Q: What does ML-r2SCAN+rVV10 give for Cs2Np2TlIn6Br15 (Immm)?
A: The density of states effective mass of holes is 3.24 mₑ.